We used a machine-learned model to estimate what the named method would give for every value below; these are not calculations or measurements. Some random noise has been added.

Next is the (Mo$_{\mathrm{i}}$ + C$_{\mathrm{O}}$) complex in rutile (titanium dioxide), where ML-estimated HSE06 hybrid DFT puts the binding energy (positive if they attract) (between neutral defects) at about 3.6 eV.
For the As(O)–Mn(i) pair in ceria (CeO2), we find the ML-estimated HSE06 hybrid DFT pairing energy for neutral defects (positive = bound) to be about 1.93 eV.
Turning to substitutional scandium complexed with a molybdenum interstitial in Si (elemental silicon), the ML-estimated HSE06 hybrid DFT binding energy (neutral pair from neutral constituents, positive means attraction) amounts to 2.53 eV.
The ML-estimated r2SCAN meta-GGA number for the relaxed work of separation (cost per unit area of detaching the film, with the impurity on the more favourable face) of Sn(100) on Mo2B(101) with an amount of nitrogen equivalent to 1.08 ML trapped beneath the film (remark: not checked against measurements) is about 0.7 J/m².
Within ML-estimated r2SCAN meta-GGA, the segregation energy per atom (most stable interface position minus a position inside the semiconductor) for the tellurium-on-Si substitution at the buried interface of RhGa-covered SiGe(110) (remark: an idealized interface) comes to -1.5 eV.
The ML-estimated HSE06 hybrid DFT value of the association energy (energy cost of separating the pair) for neutral pair from neutral constituents for the Ca–N complex (CaSi–NSi) in diamond cubic Si (Fd-3m, cubic) is 2.9 eV.
Density functional theory with ML-estimated HSE06 hybrid DFT puts the pair binding energy for neutral pair from neutral constituents (energy cost of separating the pair) for the antimony-silicon pair (Sb_O–Si_Sc) in cubic scandium oxide at about 3.5 eV.
[ML-estimated r2SCAN+rVV10] The relaxed work of adhesion for Ir(111) on Na2O(111) with oxygen impurities at 1.2e15 cm⁻² between them (remark: this method failed a lab check: a work of adhesion's change between two substrates) is about 0.9 J/m².
